Surrogate-model predictions

| Compound | Space group | System | Method | E_bind (Cd_Ga^0 + Zr_Ga^+ -> (Cd_Ga–Zr_Ga)^+, energy released on pairing) [eV] |
|---|---|---|---|---|
| wurtzite GaN | P63mc, hexagonal | complex formed by a cadmium dopant on a gallium site and a zirconium dopant on a gallium site (Cd_Ga–Zr_Ga) | ML-estimated hybrid DFT (HSE06) | 0.17 |